Machine-learning estimates, not calculations

formula & theory & remark & work of separation W_sep [J m⁻²] \\
\hline
orthorhombic TiGe2(111) deposited on NaCl-type KI(100) & ML-predicted r2SCAN+rVV10 & this method failed a lab check: work of separation & 0.28 \\
orthorhombic PdGe(101) deposited on tetragonal SrAu2O4(112) & ML-predicted r2SCAN+rVV10 & this method failed a lab check: work of separation & 2.72 \\
face-centered cubic Pt(100) deposited on orthorhombic CaAg(001) & ML-predicted r2SCAN+rVV10 & - & 3.72 \\
cubic GaP(110) deposited on monoclinic Cu2SnS3(010) & ML-predicted r2SCAN+rVV10 & - & 1.73 \\
Cmcm ZrSi2(001) on Pnma Mg2SiO4(100) & ML-predicted r2SCAN+rVV10 & this method failed a lab check: work of separation & 0.92 \\
tetragonal TaAs(101) deposited on face-centered cubic Th(110) & ML-predicted r2SCAN+rVV10 & - & 2.89 \\
tetragonal NbPd3(101) deposited on tetragonal Bi2O2Te(103) & ML-predicted r2SCAN+rVV10 & this method failed a lab check: work of separation & 2.91 \\
tetragonal BaWO4(001) deposited on rhombohedral MgAl2Se4(0001) & ML-predicted r2SCAN+rVV10 & - & 0.25 \\
cubic BaMoO3(100) deposited on γ-Ni(100) & ML-predicted r2SCAN+rVV10 & - & 2.57 \\
hexagonal Nb5N6(0001) deposited on cubic PbTe(110) & ML-predicted r2SCAN+rVV10 & this method failed a lab check: work of separation & 1.38 \\
Fe2P-type Pd2Si(10-10) deposited on cubic K2SnCl6(110) & ML-predicted r2SCAN+rVV10 & this method failed a lab check: work of separation & 0.42 \\
cubic FeCo(110) deposited on orthorhombic ZrGe2(021) & ML-predicted r2SCAN+rVV10 & - & 2.94 \\
tetragonal Ba2Nb5O9(001) deposited on tetragonal Ni3P(110) & ML-predicted r2SCAN+rVV10 & - & 1.58 \\
orthorhombic Sr3Sn2O7(100) deposited on orthorhombic SiSe2(010) & ML-predicted r2SCAN+rVV10 & - & 0.28 \\
trigonal Li2ZrF6(10-10) deposited on cubic CsPbF3(100) & ML-predicted r2SCAN+rVV10 & - & 0.71 \\
Fm-3m Ag(111) on Pm-3m Ni3Ge(111) & ML-predicted r2SCAN+rVV10 & - & 2.61 \\
monoclinic Nb2Se3(10-1) deposited on hexagonal CdS(11-20) & ML-predicted r2SCAN+rVV10 & this method failed a lab check: work of separation & 0.36 \\
orthorhombic ScGe2(010) deposited on cubic LuS(100) & ML-predicted r2SCAN+rVV10 & - & 2.72 \\
B2 PrCd(110) deposited on orthorhombic CoGe2(201) & ML-predicted r2SCAN+rVV10 & - & 2.48 \\
body-centered cubic W(111) deposited on monoclinic NiPS3(001) & ML-predicted r2SCAN+rVV10 & this method failed a lab check: work of separation & 2.58 \\
CuAu-I-type MnPt(001) deposited on rutile-type IrO2(110) & ML-predicted r2SCAN+rVV10 & - & 3.87 \\
face-centered cubic Rh(100) deposited on cubic Cs2TeCl6(100) & ML-predicted r2SCAN+rVV10 & this method failed a lab check: work of separation & 0.43 \\
cubic LaSb(100) deposited on tetragonal Ti4O5(001) & ML-predicted r2SCAN+rVV10 & - & 1.45 \\
cubic LaRu2(100) deposited on tetragonal HfH2(101) & ML-predicted r2SCAN+rVV10 & - & 2.71 \\
fluorite-type RaF2(111) deposited on rhombohedral CaPtF6(01-12) & ML-predicted r2SCAN+rVV10 & - & 2.13 \\
cubic TiN(100) deposited on face-centered cubic Ac(100) & ML-predicted r2SCAN+rVV10 & - & 1.45 \\
cubic ZrRu(100) deposited on trigonal MgI2(0001) & ML-predicted r2SCAN+rVV10 & this method failed a lab check: work of separation & 0.87 \\
B2 HoHg(110) deposited on orthorhombic Ag2BaSnS4(001) & ML-predicted r2SCAN+rVV10 & this method failed a lab check: work of separation & 1.86 \\
hexagonal LaCu2(10-10) deposited on cubic BaF2(110) & ML-predicted r2SCAN+rVV10 & this method failed a lab check: work of separation & 0.94 \\
hexagonal Re(0001) deposited on α-CaF2(110) & ML-predicted r2SCAN+rVV10 & this method failed a lab check: work of separation & 0.54 \\
B3 BeTe(111)B deposited on hexagonal ZnS(0001)A & ML-predicted r2SCAN+rVV10 & - & 2.07 \\
monoclinic Nb2Se3(10-1) deposited on full-Heusler Co2FeAl(111) & ML-predicted r2SCAN+rVV10 & - & 1.76 \\